Estimates for ideal, clean interfaces

Sb2S3 (100) (Pnma) grown on CaP (10-10) (P-62m)
functional: estimated r²SCAN+rVV10
work of separation: 0.85 J/m²

I4/mcm Ni2B(211) on P4/mmm CoPt(100)
functional: estimated r²SCAN+rVV10
work of separation: 4.2 J/m²

GdAlO3 (001) (Pnma) grown on CsF (110) (Fm-3m)
functional: estimated r²SCAN+rVV10
work of separation: 0.61 J/m²

WB (112) (I41/amd) grown on VRh3 (100) (Pm-3m)
functional: estimated r²SCAN+rVV10
work of separation: 5.12 J/m²

Ce (001) coating on CaCO3 (10−14)
functional: estimated r²SCAN+rVV10
remark: this method failed a lab check: a work of adhesion's change between two substrates
work of separation: 0.81 J/m²

FeAl6 (001) (Cmcm) grown on Mo (100) (Im-3m)
functional: estimated r²SCAN+rVV10
work of separation: 4.44 J/m²

RuAl (111) (Pm-3m) grown on Ta2C (0001) (P-3m1)
functional: estimated r²SCAN+rVV10
work of separation: 5.38 J/m²

BaNb4O6 (001) (P4/mmm) grown on SrS2 (001) (I4/mcm)
functional: estimated r²SCAN+rVV10
remark: this method failed a lab check: work of separation
work of separation: 2.03 J/m²

Al (110) (Fm-3m) grown on PrH2 (110) (Fm-3m)
functional: estimated r²SCAN+rVV10
work of separation: 1.58 J/m²

SiO2 (100) (P41212) grown on SrGd2O4 (001) (Pnma)
functional: estimated r²SCAN+rVV10
work of separation: 2.53 J/m²

Ti4O5 (100) (I4/m) grown on PrMg2 (100) (Fd-3m)
functional: estimated r²SCAN+rVV10
work of separation: 2.32 J/m²

Ti (0001) (P63/mmc) grown on KTbS2 (10-14) (R-3m)
functional: estimated r²SCAN+rVV10
remark: this method failed a lab check: work of separation
work of separation: 2.01 J/m²

CdSe (10-10) (P63mc) grown on RuTe2 (100) (Pa-3)
functional: estimated r²SCAN+rVV10
work of separation: 0.52 J/m²

TiSi2 (010) (Cmcm) grown on ZrTe2 (0001) (P-3m1)
functional: estimated r²SCAN+rVV10
work of separation: 1.34 J/m²

Co (100) (Fm-3m) grown on LaPt2 (111) (Fd-3m)
functional: estimated r²SCAN+rVV10
work of separation: 3.08 J/m²

AcH2 (111) (Fm-3m) grown on Mg (0001) (P63/mmc)
functional: estimated r²SCAN+rVV10
work of separation: 1.09 J/m²

Rh (001) coating on V-terminated SrVO3 (001)
functional: estimated r²SCAN+rVV10
remark: this method has passed no lab check, and failed one on pairs that react
work of separation: 2.16 J/m²

Pd (100) (Fm-3m) grown on MnTe (10-10) (P63/mmc)
functional: estimated r²SCAN+rVV10
remark: this method failed a lab check: work of separation
work of separation: 2.07 J/m²

MnSb (10-10) (P63/mmc) grown on CaMg2Sb2 (0001) (P-3m1)
functional: estimated r²SCAN+rVV10
remark: this method failed a lab check: work of separation
work of separation: 0.59 J/m²

PtTe2 (0001) (P-3m1) grown on Ba2HfS4 (110) (I4/mmm)
functional: estimated r²SCAN+rVV10
remark: this method failed a lab check: work of separation
work of separation: 0.31 J/m²

Fe3Al (100) (Fm-3m) grown on BiInO3 (110) (Pna21)
functional: estimated r²SCAN+rVV10
remark: this method failed a lab check: work of separation
work of separation: 1.89 J/m²

Pnnm CrB4(101) on Fd-3m NdPt2(100)
functional: estimated r²SCAN+rVV10
work of separation: 3.54 J/m²

P-4m2 InGaSb2(001) [zincblende (100)] on P63/m PrBr3(11-20)
functional: estimated r²SCAN+rVV10
work of separation: 0.19 J/m²

Pd3Te2 (021) (Cmcm) grown on Gd3BiO3 (20-1) (C2/m)
functional: estimated r²SCAN+rVV10
remark: this method failed a lab check: work of separation
work of separation: 2.49 J/m²